- monoclinic ZrGe3F16 (P21, No. 4): ML-r²SCAN+rVV10 heat of formation with spin-orbit effects included -3.0 eV per atom
- Pd7IrO16 (Immm): ML-r²SCAN heat of formation with spin-orbit effects included -0.5 eV per atom